# A fitted model's guesses (not simulated directly)

Within ML-r2SCAN meta-GGA, SmCoC$_{2}$(011) surface in Amm2, No. 38 is found to have an E$_{vac}$ − E$_{F}$ of 2.30 eV.

Within ML-r²SCAN with HSE06 band edges, F on O's site in Ca2MgO3 in P-3m1 (remark: further charges may be stable) is found to have an acceptor level (0/-1) above E$_{v}$ of 5.63 eV.

Antimony substituting for selenium ($\mathrm{Sb_{Se}}$) in Bi$_{2}$Te$_{2}$Se in R$\bar{3}$m, No. 166 was studied in ML-HSE06 hybrid DFT (remark: further charges may be stable), where its acceptor level (0/-1) above E$_{v}$ equals 0.09 eV.

Within ML-r²SCAN with HSE06 band edges, the NiP$_{3}$/CdSe (10$\bar{1}$0) metal-semiconductor junction (remark: this method failed a lab check) is found to have a Φ$_{Bn}$ of 0.11 eV.

the ZrGa$_{2}$/AlN (10$\bar{1}$0) metal-semiconductor junction was studied in ML-r2SCAN meta-GGA, where its specific interfacial energy equals 2.10 J m-2.

The Lu–La antisite pair in LaLu$_{3}$S$_{6}$ in C2/m, No. 12 (charge: 0) was studied in ML-r2SCAN meta-GGA, where its total energy change on exchanging the positions of two nearby atoms equals 0.56 eV.

A Pb-on-Bi substitution in tetragonal BiAlNi2Ti2 in I-42d was studied in ML-r²SCAN with HSE06 band edges (remark: further charges may be stable), where its acceptor level (0/-1) above E$_{v}$ equals 0.01 eV.

the Hf$_{2}$Si/InAlAs$_{2}$ (001) metal-semiconductor junction was studied in ML-r2SCAN meta-GGA, where its specific interfacial energy equals 0.51 J m-2.

The Al–Te antisite pair in Te$_{3}$Mo$_{2}$Al$_{18}$ in Fd$\bar{3}$m, No. 227 (charge: 0) was studied in ML-r2SCAN meta-GGA, where its total energy change on exchanging the positions of two nearby atoms equals 1.37 eV.

Cu4Pd5Pt6 in Cmmm was studied in ML-r2SCAN meta-GGA, where its electron-phonon resistivity at 300 K equals 11.2 μΩ-cm.

Within ML-r²SCAN+rVV10, amorphous Si64Na36 oxide (remark: a learned potential made the glass) is found to have a mass density of 2.34 g/cm3.

InP/InSb on In0.25Al0.75Sb(110) was studied in ML-HSE06+SOC (remark: this method failed a lab check), where its valence band lineup (InP measured from InSb) equals -0.94 eV.

Within ML-r2SCAN meta-GGA, HfRuRh$_{2}$In$_{2}$ in P3m1, No. 156 is found to have a predicted bandgap energy of 0.00 eV.

Within ML-r2SCAN meta-GGA, MnFe$_{5}$(113) surface in Amm2, No. 38 is found to have a surface energy of 2.15 J m-2.

Within ML-r2SCAN meta-GGA, ordered Sr$_{1.5}$Ca$_{4.5}$AlPd$_{8}$ in Cm, No. 8 is found to have an elastic shear modulus of 25.3 GPa.

Within ML-r2SCAN meta-GGA, YRh$_{3}$In$_{2}$ in P$\bar{3}$m1, No. 164 is found to have an electron-phonon resistivity at 300 K of 14.9 μΩ-cm.